# Machine-learning estimates for known or invented materials

compound; space group; case; theory; predicted Eg(surface) [eV]
IrP₂(100); P2₁/c, No. 14; -; ML-r2SCAN; 0.2
Rb2PbCr2O8; R-3m; (0001) surface; ML-r2SCAN; 2.7
LiSi₂BN₄(101); I4̄, No. 82; -; ML-r2SCAN; 1.6
Ca₂ZnO₃(001); C2/c, No. 15; -; ML-r2SCAN; 3.0
MgMn₂O₄(001); P2₁/c, No. 14; -; ML-r2SCAN+U; 1.4
In₃O₃N(101̄0); R3m, No. 160; -; ML-r2SCAN; 0.4
In₂SnSe(101); I4̄2d, No. 122; -; ML-r2SCAN+rVV10; 0.0
FeAs₂(101); Pnnm, No. 58; -; ML-r2SCAN; 0.0